Rough figures, taken from calculations and perturbed at random

baddeleyite-type hafnium(IV) oxide, pair made of a Mg-for-Hf substitution and a Ta-for-Hf substitution
functional: approximate HSE06 hybrid DFT
E_b ((Mg_Hf-Ta_Hf)′′′ formed from Mg_Hf′′ + Ta_Hf′, > 0 is attractive): 0.07 eV

ordered ferroelectric hafnium zirconate, Ag diffusing interstitially, q = +2, unpaired electrons: 1
functional: approximate r2SCAN meta-GGA
migration barrier along [1 0 0]: 1.2 eV